Estimates, from a fitted model

Table. ML-estimated band gap [electron volts].
Al1.8Ga0.2AgS3.5 (aluminum gallium silver sulfide), 3.3
Cs4I6Sn, 3.1
GaP3O9, 7.3
CrV0.75P0.25O4, 2.4
Cd2BrF, 2.4
Cs2Li0.4Ag0.6ZrCl6, 3.7
CsZnCl3, 6.4
PrInSe3 (praseodymium indium selenide), 1.2